Approximate values: calculated results with some random noise added.

Approximate HSE06 with spin–orbit coupling predicts the conduction band offset E_c(AlSb) − E_c(Al₀.₃₇₅Ga₀.₆₂₅Sb) for Al0.375Ga0.625Sb/AlSb on InAs(001) to be about 0.14 eV.
For a β-Mg₂Si(110)/tetragonal KAgO(101) junction, the valence band offset E_v(Mg₂Si) − E_v(KAgO) at the approximate r²SCAN+rVV10 with HSE06 band edges level of theory is about 2.15 eV.
As for H as an interstitial at the interface of InAs on GaSb(001) (1.33×10¹⁴ per cm²), the E(solute at interface) − E(solute in bulk GaSb) with approximate r2SCAN comes out at -0.08 eV.
For the energy barrier for migration within the (0 0 1) plane of B interstitial migration in wurtzite GaN (q=+3), approximate r2SCAN yields about 1.19 eV.
Within approximate HSE06, the energy of segregation from the germanium interior to the interface for the Ge/Si₀.₂₅Ge₀.₇₅(001) heterojunction with Li incorporated interstitially at the interface (areal density 1.59 × 10¹⁴ cm⁻²) (remark: the alloy is an ordered stand-in) comes to about 0.00 eV.
The valence band offset E_v(HfO₂) − E_v(AlInP₂) for a ferroelectric orthorhombic HfO₂(110)/tetragonal AlInP₂(100) [zincblende (110)] junction, according to approximate r²SCAN+rVV10 with HSE06 band edges, is about -3.40 eV.
For the valence band offset E_v(Si₀.₅Ge₀.₅) − E_v(Si) for the Si₀.₅Ge₀.₅/Si(111) interface (remark: the alloy is an ordered stand-in), the approximate HSE06 value is about 0.37 eV.
